Surrogate-model predictions

Calculations on InSe(0001) (R3m) on MoSe2(0001) (P6_3/mmc) with estimated r²SCAN+rVV10 yield a work of separation of 0.27 J/m².